These calculated values have been blurred a little, so none is exact

Calculations on the complex formed by a W substitutional on Mo and a Se substitutional on S in 2H-MoS2 with approximate HSE06 yield a pairing energy (energy released on pairing) for Se_S⁰ + W_Mo⁰ → (Se_S-W_Mo)⁰ of -0.37 eV.
Calculations on the complex formed by a F substitutional on O and a B substitutional on Si in sinoite (Si2N2O) with approximate HSE06 yield a pairing energy (energy released on pairing) for E_F = E_v + E_g/2 of 2.72 eV.
Calculations on Ba on Hf's site next to Sn on Hf's site in monoclinic HfO2 [P21/c] with approximate HSE06 (remark: the host may rearrange around Ba_Hf–Sn_Hf(0); the host may rearrange around Ba_Hf(0)) yield a pairing energy (energy released on pairing) for neutral pair from neutral constituents of 0.21 eV.
Calculations on Hf on Al's site next to Zn on Al's site in wurtzite AlN [P63mc] with approximate HSE06 yield a pairing energy (energy released on pairing) for Hf_Al⁰ + Zn_Al⁻ → (Hf_Al-Zn_Al)⁻ of 0.37 eV.
Calculations on the complex formed by H in an interstitial position and a La substitutional on Ca in fluorite CaF2 with approximate HSE06 (remark: La_Ca–H_i(+2) is lower with its parts further apart) yield a pairing energy (energy released on pairing) for La_Ca⁺ + H_i⁺ → (La_Ca-H_i)²⁺ of -1.66 eV.
Calculations on the complex formed by a P substitutional on Si and a Ge substitutional on Si in β-Si3N4 with approximate HSE06 (remark: Ge_Si–P_Si(-3) has rearranged away from the named sites; some electrons of Ge_Si–P_Si(-3) may be the host's own) yield a pairing energy (energy released on pairing) for Ge_Si²⁻ + P_Si⁻ → (Ge_Si-P_Si)³⁻ of -0.14 eV.
Calculations on N on Se's site next to a vacancy of Zn in zinc-blende ZnSe [F-43m] with approximate HSE06 (remark: the host may rearrange around N_Se–v_Zn(0); N_Se–v_Zn can rearrange into a lower defect) yield a pairing energy (energy released on pairing) for neutral pair from neutral constituents of 0.78 eV.
With approximate HSE06, we obtain for Al on Ga's site next to Cd on Ga's site in wurtzite GaN [P63mc] a pairing energy (energy released on pairing) for p-type limit, E_F = E_v of 0.23 eV.
With approximate HSE06, we obtain for the complex formed by a Si substitutional on Al and an O substitutional on As in AlAs a pairing energy (energy released on pairing) for O_As⁻ + Si_Al⁺ → (O_As-Si_Al)⁰ of 1.15 eV.
Calculations on the complex formed by a Si substitutional on La and a F substitutional on O in hexagonal La2O3 with approximate HSE06 yield a pairing energy (energy released on pairing) for F_O⁺ + Si_La⁺ → (F_O-Si_La)²⁺ of -0.08 eV.
With approximate HSE06, we obtain for Ca on La's site next to a vacancy of O in rhombohedral LaAlO3 [R-3c] a pairing energy (energy released on pairing) for neutral pair from neutral constituents of 4.07 eV.
With approximate HSE06, we obtain for the complex formed by a S-site vacancy and a Mo substitutional on W in tungstenite (WS2) [P63/mmc] a pairing energy (energy released on pairing) for Mo_W⁰ + V_S⁻ → (Mo_W-V_S)⁻ of 0.16 eV.
With approximate HSE06, we obtain for the complex formed by a substitutional Zn atom and a substitutional Ga atom in Si a pairing energy (energy released on pairing) for neutral pair from neutral constituents of 1.14 eV.
Calculations on the complex formed by a N substitutional on O and an Al substitutional on Ge in hexagonal GeO2 with approximate HSE06 (remark: Al_Ge–N_O(+2) has rearranged away from the named sites; the host may rearrange around Al_Ge–N_O(+2); the host may rearrange around N_O(+2)) yield a pairing energy (energy released on pairing) for Fermi level at the host's own trapped hole's level of 1.23 eV.
With approximate HSE06, we obtain for the complex formed by a Ti substitutional on Mg and a Li substitutional on Mg in MgO a pairing energy (energy released on pairing) for Li_Mg⁻ + Ti_Mg⁺ → (Li_Mg-Ti_Mg)⁰ of -0.09 eV.
With approximate HSE06, we obtain for Mo on In's site next to interstitial H in bixbyite In2O3 [Ia-3] a pairing energy (energy released on pairing) for E_F = E_v + E_g/2 of -1 eV.